Estimates, from a fitted model

Columns: ML-estimated band gap energy [eV]; ML-estimated Debye temperature [K]; ML-estimated polycrystalline Young's modulus [GPa]; ML-estimated formation enthalpy [eV/atom]
YbIn2Se4 is 1.10, 180, 48.0, -1.08
KSb0.4As0.6P2S6 is 2.72, 210, 24.7, -0.57
AgGaS1.5Se0.5 is 2.44, 240, 54, -0.60
Ag4Al2S5 is 2.54, 220, 47.0, -0.68
orthorhombic BaLiAs [Pnma, orthorhombic] is 1.30, 260, 60, -1.11
SrTi0.56Mn0.44O3 is 2.14, 540, 260, -3.07
Ba2Sb2S3O2 is 2.40, 210, 49.1, -1.72
HfCr1.5S0.5O8 is 2.31, 320, 68, -2.17
Y2MgTe0.32Se3.68 is 2.35, 230, 55, -1.91
Lu0.8Y0.2VO4 is 3.67, 420, 144, -3.15
SnInAgTe4 is 0.70, 160, 36.1, -0.27
MgGd2Se1.2Te2.8 is 1.71, 190, 49.7, -1.58
CsPb0.2Sn0.8I3 is 1.28, 120, 19.2, -1.04
Ga4SnSe1.75S5.25 is 2.88, 250, 50, -0.81
Cs4Li0.01Hg0.99Se4HO0.5 is 1.76, 110, 17.3, -0.97
Sc2O2Te is 1.51, 380, 118, -3.06
ErAgS1.8Se0.2 is 2.27, 230, 70, -1.49
KTa3S2O12 is 4.01, 330, 94, -2.39
monoclinic BiSnCsS4 [P21/c, monoclinic] is 1.79, 170, 29.9, -0.72
Ca9Cl2O8F16 [R-3] is 6.88, 360, 54, -3.15
Al0.68In0.32As0.21Sb0.79 is 1.28, 270, 71, -0.28
Li0.85Ag0.15Cu3BiSe4 is 0.74, 190, 46.6, -0.40
NdAlSb2O8 is 3.71, 480, 187, -2.49
AlBiTeS2 is 1.10, 190, 42.2, -0.67
Ir0.78Co0.22S2 is 0.66, 340, 146, -0.50
NaMgP [P63mc] is 1.95, 430, 64, -0.77
AlHg2AgSe4 is 0.97, 160, 43.9, -0.47
SrMg2P4Mo is 1.19, 340, 79, -0.75
Sb0.8Bi0.2Br3 is 2.66, 120, 16.4, -0.64
Mo0.26W0.74S1.4Se0.6 [P-6m2] is 1.88, 270, 99, -0.85
BaSbO2I is 3.29, 180, 44.3, -2.06
LuAl0.6In2.4S6 is 2.10, 250, 65, -1.21